Learned estimates of DFT results for known or invented materials (not simulated directly)

an ML model of the study of a defect (r2SCAN, against HSE06's band edges, with one trapped carrier's self-interaction removed) gives silicon-site boron in orthorhombic CdSiN2 (space group No. 33) (remark: further charges may be stable) an energy of formation of the defect with the Fermi energy at the gap centre, in the growth limit that favours it of 2.79 eV. ML-r2SCAN with HSE06 band edges predicts that a strontium self-interstitial in monoclinic Sr2DySbO6 (space group No. 14) (in the growth that favours it most) (remark: further charges may be stable) has an E_form (EF at midgap) of 4.54 eV.